Estimates for ideal, clean interfaces

hexagonal C (0001)/hexagonal PbI2 (0001) interface / estimated r²SCAN+rVV10 (remark: this method failed a lab check: work of separation) / work of separation 0.21 J/m²